Read every value below as a machine-learned estimate of what the stated method would give, not as a calculation or measurement. Some random noise has been added.

The pair binding energy (energy of the isolated neutral defects minus that of the neutral pair) for B substituting for Ge and a single Ag interstitial side by side in SiGe (F-43m), according to ML-HSE06, is 1.0 eV.
Note on the Ag interstitial directly beside a substitutional N atom in Si: pair binding energy (energy of the isolated neutral defects minus that of the neutral pair) with ML-HSE06 is 1.4 eV.
We report the ML-HSE06 binding energy for Si (Fd-3m) containing substitutional Sc and Zr at an interstitial site as nearest neighbours (remark: all defects neutral) as 1.90 eV.
Our ML-HSE06 estimate of the incremental interstitial binding energy for a vacancy whose nearest neighbours include one Si in Ge (Fd-3m) with the S interstitial attached (remark: all defects neutral) is about 3.3 eV.
At the ML-HSE06 level, the incremental interstitial binding energy for one Pd atom in an interstitial position held at the In2V cluster in Ge (remark: all defects neutral) is about 2.36 eV.
Within the ML-HSE06 approximation, the binding energy of the added interstitial for the vacancy-centred As4V cluster in germanium after capturing Ta at an interstitial site (remark: all defects neutral) takes the value about 1.32 eV.
ML-HSE06 puts the interstitial binding energy (relative to the existing neutral cluster and a distant neutral interstitial, positive if bound) for one Ag atom in an interstitial position trapped by a vacancy with four Si on neighbouring lattice sites in germanium at 3.6 eV.
What does ML-HSE06 give for the neutral binding energy (referenced to the two isolated neutral defects, positive if pairing is favoured) of the Hf_i defect as a nearest neighbour of an interstitial Au atom in SiGe? 1.57 eV.
The predicted interstitial trapping energy (energy before capture minus energy after, neutral charge states throughout) for the Li interstitial held at a vacancy with one Sn on neighbouring lattice sites in Ge, using ML-HSE06, is 1.48 eV.
For the trapping energy (energy released when the neutral cluster binds one more neutral interstitial) for a cluster of two In substituted next to a vacancy in Ge with F at an interstitial site attached, the ML-HSE06 value is about 1.96 eV.
In the ML-HSE06 description of the Hf interstitial and one Ru atom in an interstitial position on neighbouring sites in Si (Fd-3m), the complex binding energy (sum of the two neutral formation energies minus that of the neutral pair) is about 1.3 eV.
